Surrogate-model predictions

P-3m1 MgBr2(0001) grown on I4/mcm AgAuF4(112) | ML-r2SCAN+rVV10 | work of separation: 0.2 J/m²
P21/m TaSe3(001) grown on R32 Ni3Se2(01-12) | ML-r2SCAN+rVV10 | work of separation: 0.4 J/m²